Calculated results with some random noise added

baddeleyite-type HfO2, Mg_Hf substitution beside Lu at a Hf site | approximate HSE06 (remark: the host may rearrange around Lu_Hf–Mg_Hf(+2); the host may rearrange around Lu_Hf–Mg_Hf(+1)) | ε(+2/+1) − E_V: 0.14 eV